# Neural-network predictions for real and hypothetical materials

[ML-DFT-r2SCAN] Mg3Zr2TiO9 (P3m1): hole effective mass = 3.19 m_e
[ML-r²SCAN+rVV10] Gd3As2P (#71): G = 58 GPa
[ML-DFT-r2SCAN] Ag, dilute Ru impurity: dissolution energy from the elemental solute = 2.03 eV
[ML-r²SCAN+U+rVV10] MgO2H2 (#164): hole effective mass = 2.62 m_e
[ML-DFT-r2SCAN] Pb2Zn3Ti8O21 (#12): α_V/3 at 300 K = 7.4 ×10⁻⁶ K⁻¹
[ML-r²SCAN+rVV10 with HSE06 band edges] P-3m1 SrZn2As2(10-11) on Pnma Cs2S(100): VBO (SrZn2As2 − Cs2S) = 1.36 eV
[ML-DFT-r2SCAN] Sc4N3Br (#166): formation energy from the elements = -1.88 eV atom⁻¹
[ML-DFT-r2SCAN] Pd3Ca2As (#166): formation energy from the elements = -0.84 eV atom⁻¹
[ML-r²SCAN+rVV10] Si(110) with a TaB2(10-12) overlayer, fit 2 (remark: this method failed a lab check): work of separation (WoS) = 3.21 J m-2
[ML-r²SCAN+rVV10] IrBiSe(100) surface (#198): VBM depth below vacuum = 4.81 eV
[ML-DFT-HSE06] Mg2(BO3)(OH) (Ama2): predicted band gap = 5.99 eV
[an ML model of a learned potential] amorphous Ge35Te65: volumetric mass density = 5.35 g cm⁻³